Estimates, from a fitted model

For each compound: ML-estimated fusion temperature [K]; ML-estimated Debye temperature [K]
Be13Nb | 1900 1008
GaNa (No. 227) | 750 262
K2Zr2CuS6 | 1300 266
HLaO2 | 1500 341
Na2CdGeS4 | 1100 236
CaCuO3Y | 1900 390
MnPt2 | 1900 296
Na3O3Sb | 970 326
O10Sr4Zr3 | 2600 533
BRh2 | 1600 371
Co3Hf | 1700 322
NI | 350 120
Ba3Li3NbO16Sm6 | 2000 381
Pt5O8 | 1600 347
TlI3W3Cl4 | 750 116
Ag2AsSe3 | 710 157
I6K3La (No. 225) | 850 114
Gd5Sn3 | 2000 219
YPd2 | 1800 268
Na2LiSb | 1000 282
HoTe2BrO5 | 1200 228
Fe2Se3 | 1000 214
Ga8Nb3 | 1500 445
Cl9Hg6Nb5O14Sb2 | 940 210